These calculated values have been blurred a little, so none is exact.

The approximate r2SCAN result for the (+/0) CTL above the VBM of O_i–Si_Hf in ferroelectric orthorhombic hafnium oxide is about 0.5 eV.
Approximate r2SCAN puts the (+/0) CTL above the VBM for O_N–N_B in h-boron nitride at 0.98 eV.
The approximate PBE0 value of the (0/2−) CTL above the VBM for N on O's site next to interstitial H in hexagonal La2O3 (P-3m1) is about 5.00 eV.
The approximate r2SCAN result for the acceptor ionization energy (0/−) of Hf_Al–Hf_Al in corundum (alumina) is about 7.12 eV.
The (+/0) CTL above the VBM that approximate r2SCAN assigns to N_C–C_Si in 3C-silicon carbide (F-43m) is 1.0 eV.
Question: For O_i–C_Si in alpha-quartz silica, what is the (+/0) CTL above the VBM in approximate r2SCAN? Answer: 0.81 eV.
We consider Y_Zr–C_O in monoclinic ordered Hf0.5Zr0.5O2 (Pc, an ordered alloy) (remark: the host may rearrange around C_O–Y_Zr(+3)), for which the approximate HSE06 (3+/2+) CTL above the VBM is 2.74 eV.
Result for C_N–Be_B in h-boron nitride (P6_3/mmc), approximate HSE06 level, acceptor ionization energy (0/−): about 1.42 eV.
The table lists the approximate r2SCAN (5+/3+) CTL above the VBM for Zn_In–C_O in bixbyite indium oxide (Ia-3) (remark: C_O–Zn_In(+5) may not be converged) as about 1.1 eV.
The entry for Si on As's site next to a vacancy of Ga in zinc-blende GaAs (F-43m) (remark: Si_As–v_Ga can rearrange into a lower defect) records the approximate r2SCAN (2−/3−) CTL above the VBM as 0.7 eV.
We report the approximate PBE0 (−/2−) CTL above the VBM for Y_Hf–Si_Hf in m-hafnium oxide (remark: some electrons of Si_Hf–Y_Hf(-2) may be the host's own) as about 5.8 eV.
Evaluating the (3+/2+) CTL above the VBM for Cl on C's site next to P on Si's site in 4H-SiC (P63mc) with approximate HSE06 gives about 1.14 eV.
